Estimates, from a fitted model

Datasheet — La0.98K3Ce0.02P2O8
ML-estimated fundamental band gap ........ 7.64 eV
Sample: LaNa2Cl5. Known ML-estimated temperature of fusion: 830 K.